A fitted model's guesses for possibly hypothetical materials (not simulated directly)

[ML-hybrid DFT (HSE06)] a-GeO₂-MgO-TiO₂ (molar ratio 42:33:25) (remark: a learned potential made the glass): predicted gap with tail states = 4.51 eV